Estimated by a model fitted to DFT

ML-estimated r2SCAN+rVV10 predicts that R-3m HgIn(01-12) on Fm-3m TiC(100) has a work of separation of 1.42 J/m². ML-estimated r2SCAN+rVV10 predicts that a LuRh2 (110)/ZnTiO3 (10-14) stack (remark: this method failed a lab check: work of separation) has a work of separation of 2.63 J/m². ML-estimated r2SCAN+rVV10 predicts that a CaAg (001)/Ti (10-10) stack has a work of separation of 2.16 J/m². ML-estimated r2SCAN+rVV10 gives Cmc21 Rb2Se3(110) on R-3m KPrTe2(0001) a work of separation of 0.42 J/m². ML-estimated r2SCAN+rVV10 predicts that Ce (001) on B-terminated ScB2 (11−21) (aluminium diboride type) (remark: this method has passed no lab check, and failed one on pairs that react) has a work of separation of 3.69 J/m². ML-estimated r2SCAN+rVV10 gives a NbGa3 (112)/HoHg (100) stack a work of separation of 2.88 J/m². ML-estimated r2SCAN+rVV10 gives a Mo5Si3 (100)/CaH2 (100) stack (remark: this method failed a lab check: work of separation) a work of separation of 2.09 J/m². ML-estimated r2SCAN+rVV10 gives a Na3P (0001)/WS2 (0001) stack a work of separation of 0.49 J/m².